Ru-Pd compound RuPd4 (I-43m, No. 217) / ML-DFT (r2SCAN) / size of the spin polarisation at Fermi level 5 %
Cu2Sn (Cmcm) / ML-DFT (r2SCAN) / universal anisotropy index 0.3
ScLaAt2SeS (P1, No. 1) / ML-r²SCAN+rVV10 / minimum lattice thermal conductivity 0.33 W/(m K)
Gd4Sm2Se3O6 (C2/c, No. 15) / ML-DFT (r2SCAN) / mean longitudinal polar phonon 41 meV